Output of a DFT surrogate for real and hypothetical materials

Nb3AlSi2Sb3 [Pmmn] by ML-DFT (r2SCAN) -> shear modulus 101 GPa
amorphous K52Zr48 oxide by ML-r2SCAN+rVV10 (remark: a learned potential made the glass) -> Young's modulus 53 GPa
Al₂GaSb₃Se₃S₉ [P2₁] by ML-DFT (r2SCAN) -> shear modulus 13.0 GPa
Ga₂Fe₄Cu₉ [R32] by ML-DFT (r2SCAN) -> bulk modulus 152 GPa
La₆FeGe₆Se₁₀ [I4mm] by ML-r2SCAN+rVV10 (remark: without LO-TO splitting) -> highest zone-center phonon frequency 246 cm-1
Ca₃CdSn₃(511) surface [C2/m] by an ML model of the study of adsorption in HSE06+D4 (starting from r2SCAN's structures) -> adsorption energy of OH by HSE06+D4 -1.65 eV
amorphous Si₃₃.₆La₇.₄O₂₀.₇N₃₈.₄ by ML-r2SCAN+rVV10 (remark: a learned potential made the glass) -> density 3.72 g/cm³
amorphous Ti₂₂.₇Si₇.₉Ta₂.₃O₆₇.₁ by ML-DFT (r2SCAN) (remark: a learned potential made the glass) -> estimated gap with tail states 2.94 eV
ZnTa2O5 [P21/c] by ML-DFT (r2SCAN) -> shear modulus 71 GPa
CoVTe2 [P21/c] by ML-r2SCAN+rVV10 -> formation energy -0.30 eV/atom
monoclinic perovskite bismuth scandium oxide, H interstitial, optimal growth conditions for forming the defect by ML-r2SCAN with HSE06 band edges (remark: further charges may be stable) -> formation energy with Fermi level in mid gap 0.37 eV
Br-doped Pd at 450 K by ML-DFT (r2SCAN) -> free energy of segregation to grain boundaries -0.82 eV
MgHfN₂ [I4₁/amd], H interstitial by ML-r2SCAN with HSE06 band edges (remark: further charges may be stable) -> transition level above valence band (+1/0) 1.75 eV
AlInGaSb₃ [I-42m] by ML-r2SCAN+rVV10 -> bulk modulus 52 GPa
Ga₅Al₄(301) surface [I4/mmm] by ML-DFT (r2SCAN) -> adsorption energy of O by r2SCAN -1.26 eV
TiIr on β-Ga2O3(-201) by ML-r2SCAN with HSE06 band edges (remark: this method failed a lab check) -> electron barrier -0.13 eV
Si₃Ge covered by a-B₀.₆Y₀.₄Te₁.₂₉N₀.₁₄ by ML-r2SCAN with hybrid band edges (remark: a learned potential made the glass; this method failed a lab check) -> electron barrier 1.24 eV
niobium pentoxide (111)/Sr₃SiO(010), coincidence cell 3 by ML-r2SCAN+rVV10 with HSE06 band edges -> valence offset (film less substrate) -3.78 eV
Cu₂Ni₃Al₃ [Cm] by ML-DFT (r2SCAN) -> shear modulus 64 GPa
CoZnSiO₄ [Imma] by ML-HSE06, on the structure from r2SCAN+U -> electronic permittivity 3.55
Mn₃V₂Si₃O₁₂ [P-1] by ML-r2SCAN+U+rVV10 -> hole mass 9.6 m_e
amorphous germanium-silicon-arsenic-selenium (8 at.% Ge, 14 at.% Si, 7 at.% As and 71 at.% Se) by ML-hybrid DFT (HSE06) (remark: a learned potential made the glass) -> estimated gap without tail states 2.53 eV
Au in Pd at 650 K by ML-DFT (r2SCAN) -> free energy of segregation to grain boundaries -0.15 eV
Ag₆PdSi₂(100) surface [C2/m] by ML-DFT (r2SCAN) -> work function 4.43 eV